Estimated by a model fitted to DFT

{"formula": "trigonal Ti2O(10-10) on top of body-centered cubic Mo(110)", "xc": "ML-estimated r²SCAN+rVV10", "work of separation [J/m²]": 5.08}
{"formula": "cubic HoTl(110) on top of cubic perovskite RbCaF3(110)", "xc": "ML-estimated r²SCAN+rVV10", "remark": "this method failed a lab check: work of separation", "work of separation [J/m²]": 1.04}
{"formula": "cubic TiRu(100) on top of proustite Ag3AsS3(11-20)", "xc": "ML-estimated r²SCAN+rVV10", "remark": "this method failed a lab check: work of separation", "work of separation [J/m²]": 3.01}
{"formula": "hexagonal Co(10-11) on top of orthorhombic TiSi(001)", "xc": "ML-estimated r²SCAN+rVV10", "work of separation [J/m²]": 3.66}